Approximate values: calculated results with some random noise added.

What does approximate HSE06 give for the migration barrier (in all three dimensions) of Ar_i migration in yttrium aluminium garnet (Ia-3d, garnet, q=0) (remark: In r2SCAN a form with the displaced host atom further from the guest, or the host further rearranged, lies up to 0.5 eV below the lowest compact form)? about 0.6 eV.
When the vacancy-niobium pair (V_O–Nb_Zr) in monoclinic zirconium(IV) oxide (P21/c) is treated with approximate r²SCAN, the binding energy (positive if they attract) (Nb_Zr(-1) + v_O(0) → Nb_Zr–v_O(-1)) is 0.7 eV.
What does approximate HSE06 give for the energy relative to the main interface site (in place of Si, in the first atomic layer of Si) of Pb incorporated on Ge or Si sites at the boundary between the Si0.5Ge0.5 layer and the underlying Si(110) (1.19 × 10¹⁴ atoms per square centimeter) (remark: the alloy is an ordered stand-in)? 0.0 eV.
Next is B_i migration in gallium monoarsenide (q=+1), where approximate r²SCAN puts the migration barrier (in all three dimensions) at 0.90 eV.
With exchange and correlation described by approximate r²SCAN, the lowest energy found relative to the nearest pair (charge -2, 4.37 Å apart) for Ge on Al's site next to a vacancy of Al in wurtzite AlN (P63mc) is about 0.5 eV.
Here the valence offset (film less substrate) for Ca2Ge (100)/BaHfN2 (001) is given by approximate r²SCAN+rVV10 with HSE06 band edges as about 1.64 eV.
The short answer is that the approximate r²SCAN (VASP, relaxed, k points: 4) shift of the electron barrier for P for Si in plane 1 (site 1, with 1 Co and 3 Si as neighbours) at a contact of amorphous Co0.50Si0.50 on Si, sample 2 is -0.21 eV.
As for the Co impurity in Ru at T = 700 K, the segregation energy at the deepest site with approximate r²SCAN comes out at about -0.83 eV.
Evaluating the transition level below conduction band (-1/-2) for the hydrogen-vacancy pair (H_i–V_Al) in θ-aluminum(III) oxide with approximate HSE06 gives 4.33 eV.
When Sb_Si at the a-Ti0.50Si0.50/Si contact (plane 3, site 3, 4 Si neighbours, sample 1) is treated with approximate r²SCAN (VASP, relaxed), the segregation energy from the bulk is about -0.41 eV.
[approximate r²SCAN] The energy relative to the main interface site (in place of Ge, in the second atomic layer of Si0.5Ge0.5) for Be incorporated on Ge or Si sites at the boundary between the Si0.5Ge0.5 layer and the underlying Si(110) (1.19 × 10¹⁴ atoms per square centimeter) (remark: the alloy is an ordered stand-in) is about 0.04 eV.
